Estimates from a network trained on simulations for materials that may not exist (not first-principles results).

We ran ML-HSE06 + spin-orbit coupling on the ZnSe/In0.25Al0.3125Ga0.4375As0.75P0.25 interface, (001) orientation, at the in-plane lattice constant of GaAs (remark: this method failed a lab check) and found that its valence band offset Ev(ZnSe) − Ev(In0.25Al0.3125Ga0.4375As0.75P0.25) is -0.72 eV.
We ran ML-HSE06 + spin-orbit coupling on In0.375Al0.625As0.125P0.875/In0.0625Al0.4375Ga0.5As on GaAs(001) (remark: this method failed a lab check) and found that its valence band offset Ev(In0.375Al0.625As0.125P0.875) − Ev(In0.0625Al0.4375Ga0.5As) is -0.52 eV.
When GaAs/Hg0.125Cd0.8125Mg0.0625S0.4375Se0.5625 on InP(001) is calculated with ML-HSE06 + spin-orbit coupling (remark: this method failed a lab check), the valence band offset Ev(GaAs) − Ev(Hg0.125Cd0.8125Mg0.0625S0.4375Se0.5625) is 1.02 eV.
We ran ML-HSE06 + spin-orbit coupling on the SiGe (Ge content 31.25%)/GaP interface, (001) orientation, at the in-plane lattice constant of Si0.75Ge0.25 (remark: this method failed a lab check) and found that its valence band offset Ev(Si0.6875Ge0.3125) − Ev(GaP) is 0.36 eV.